Rough figures, taken from calculations and perturbed at random

InGaZnO4 (P2/m), Si_Ga-V_Zn, chemically ordered alloy by approximate DFT-HSE06 → E_b ((Si_Ga–V_Zn)⁻ from Si_Ga⁺ + V_Zn²⁻, energy cost of separating the pair) 1.18 eV
alpha-quartz SiO2 (P3221), Mg on Si's site next to S on O's site by approximate DFT-HSE06 (remark: the host may rearrange around Mg_Si(+1); a lower state of Mg_Si(+1) may be missing) → E_b ((Mg_Si–S_O)²⁺ from Mg_Si⁺ + S_O⁺, energy cost of separating the pair) 6.14 eV
4H-SiC (P63mc), S_C-C_i by approximate DFT-HSE06 (remark: S_C–C_i(-1) has rearranged away from the named sites) → E_b (n-type limit, E_F = E_c, energy cost of separating the pair) 2.09 eV
monoclinic ZrO2 (P21/c), Mg_Zr-Y_Zr by approximate DFT-HSE06 (remark: the host may rearrange around Mg_Zr(+1)) → E_b ((Mg_Zr–Y_Zr)⁰ from Mg_Zr⁺ + Y_Zr⁻, energy cost of separating the pair) 0.43 eV